Within ML-r2SCAN+rVV10, amorphous Ge29Si13Se58 (remark: a learned potential made the glass) is found to have a formation energy of -0.24 eV/atom.